Al2GaSb3 (space group Cc), Co_Ga | ML-r2SCAN+rVV10 with HSE06 band edges (remark: further charges may be stable) | transition level above valence band (0/-1): 0.2 eV
Pt2MgTh(112) (space group I4/mmm) | ML-r²SCAN | work function: 3.4 eV
MnPo2(302) (space group Pa-3) | ML-r2SCAN+rVV10 | work function: 4.7 eV
Ba10As2Se7 (space group P21/c), (001) surface | ML-r²SCAN | ionization potential: 2.9 eV
TiSe(10-10) (P63/mmc) grown on HoMg(110) (Pm-3m) | ML-r2SCAN+rVV10 (remark: this method failed a lab check) | work of separation: 1.9 J/m²
RaSiTeSe2(001) (space group Pnma), from the bulk band edges | ML-HSE | ionization potential: 5.2 eV
Bi2Rb3Cl6F3 (space group P-3m1) | ML-HSE | predicted band gap: 4.1 eV
CaLaAgS3 (space group Pnma), (201) surface | ML-r²SCAN | surface energy: 0.6 J/m²
YSi2(001) (I41/amd) grown on Bi2Se3O10(100) (C2/c) | ML-r2SCAN+rVV10 (remark: this method failed a lab check) | work of separation: 1.5 J/m²
CaSi8SnH4I2 (space group P3m1) | ML-r2SCAN+rVV10 | shear modulus: 22 GPa
a-Ta0.91Zr0.09O2.455 | ML-r²SCAN (remark: a learned potential made the glass) | static dielectric constant: 20
P2S3 (space group C2) | ML-r2SCAN+rVV10 | hole mass: 1.2 m_e
C2/m TaTe2(20-1) on P3221 SiO2(10-10) | ML-r2SCAN+rVV10 (remark: this method failed a lab check) | work of separation: 0.5 J/m²
Cu2CdSiSe4 (space group Pmn21), interstitial H | an ML model of the study of a defect (r2SCAN, against HSE06's band edges) (remark: further charges may be stable) | defect's formation energy in mid-gap, under the growth that favours it: 1.8 eV
SiGe (37.5% Ge)/MgS heterojunction, pseudomorphic on Ge(110) | ML-HSE06 + spin-orbit coupling (remark: this method failed a lab check) | hole barrier from the first layer into the second: 2.5 eV
HfNiLa2S5 (space group Cmc21) | ML-r²SCAN | shear modulus: 43 GPa